Machine-learning estimates, not calculations

Calculations on a film of cubic Rh(111) on monoclinic BiS₂(101̄) with ML-r²SCAN+rVV10 (remark: this method failed a lab check: work of separation) yield a work of separation per unit area of 2.45 J/m^2.
Calculations on a film of hexagonal Mg(0001) on cubic ScPd₃(111) with ML-r²SCAN+rVV10 yield a work of separation per unit area of 2.56 J/m^2.
With ML-r²SCAN+rVV10, we obtain for a film of orthorhombic WTe₂(001) on orthorhombic BaAg₂(011) a work of separation per unit area of 0.79 J/m^2.
Calculations on a film of cubic ThGe(100) on cubic InTe(100) with ML-r²SCAN+rVV10 yield a work of separation per unit area of 1.23 J/m^2.
With ML-r²SCAN+rVV10, we obtain for a film of orthorhombic CdP₂(100) on cubic Na₂Te(110) a work of separation per unit area of 0.64 J/m^2.
Calculations on a film of tetragonal NbAs(001) on tetragonal Pt₂Si(101) with ML-r²SCAN+rVV10 yield a work of separation per unit area of 4.13 J/m^2.
With ML-r²SCAN+rVV10, we obtain for a film of orthorhombic Cr₃C₂(001) on hexagonal PbI₂(0001) (remark: this method failed a lab check: work of separation) a work of separation per unit area of 0.83 J/m^2.
Calculations on P-31c Ti3O(0001) on Pm-3m HoTl(100) with ML-r²SCAN+rVV10 yield a work of separation per unit area of 3.3 J/m^2.
With ML-r²SCAN+rVV10, we obtain for P42/mnm MgF2(100) on Pm-3m Rb3AuO(110) a work of separation per unit area of 0.32 J/m^2.
Calculations on a film of tetragonal CaGeN₂(001) on tetragonal Cu₂ZnSnS₄(001) with ML-r²SCAN+rVV10 yield a work of separation per unit area of 1.52 J/m^2.
Calculations on a film of hexagonal ScB₂(101̄1) on rhombohedral KHoS₂(101̄4) with ML-r²SCAN+rVV10 (remark: this method failed a lab check: work of separation) yield a work of separation per unit area of 1.2 J/m^2.
With ML-r²SCAN+rVV10, we obtain for a film of tetragonal V₃S(110) on cubic CdSe(100) (remark: this method failed a lab check: work of separation) a work of separation per unit area of 1.29 J/m^2.
Calculations on P-3m1 Ta2C(01-11) on Pm-3m ZrIr3(100) with ML-r²SCAN+rVV10 yield a work of separation per unit area of 5.92 J/m^2.
Calculations on a film of tetragonal MoO₂(100) on trigonal Li₂ZrF₆(101̄0) with ML-r²SCAN+rVV10 (remark: this method failed a lab check: work of separation) yield a work of separation per unit area of 0.38 J/m^2.
With ML-r²SCAN+rVV10, we obtain for I4/mcm Ta5Si3(110) on Fm-3m Pd(111) a work of separation per unit area of 4.87 J/m^2.
With ML-r²SCAN+rVV10, we obtain for Ag(111) on a C-terminated W₂C(110) (ζ-Fe2N structure) substrate (remark: this method has passed no lab check, and failed one on pairs that react) an interface separation energy of 2.14 J/m^2.
Calculations on Pb(111) on a TiSi(001) (FeB structure) substrate with ML-r²SCAN+rVV10 (remark: this method has passed no lab check, and failed one on pairs that react) yield an interface separation energy of 1.41 J/m^2.
Calculations on I41/a BaAu2O4(100) on P63mc AlN(10-10) with ML-r²SCAN+rVV10 yield a work of separation per unit area of 2.9 J/m^2.
With ML-r²SCAN+rVV10, we obtain for P4/nmm InBi(001) on Pa-3 MgTe2(100) (remark: this method failed a lab check: work of separation) a work of separation per unit area of 0.45 J/m^2.
With ML-r²SCAN+rVV10, we obtain for a film of cubic Co₂MnSi(110) on cubic SiGe(110) (remark: this method failed a lab check: work of separation) a work of separation per unit area of 3.29 J/m^2.
Calculations on a film of hexagonal Cd(0001) on orthorhombic Pd₇Se₄(110) with ML-r²SCAN+rVV10 yield a work of separation per unit area of 1.93 J/m^2.
Calculations on a film of trigonal Ti₃O(0001) on hexagonal Y₅Si₃(0001) with ML-r²SCAN+rVV10 yield a work of separation per unit area of 3.11 J/m^2.
Calculations on a film of tetragonal Nb₅Se₄(100) on hexagonal Re(101̄0) with ML-r²SCAN+rVV10 yield a work of separation per unit area of 2 J/m^2.
Calculations on Pm-3m SrTl(110) on Pm-3m NbIr3(110) with ML-r²SCAN+rVV10 yield a work of separation per unit area of 3.45 J/m^2.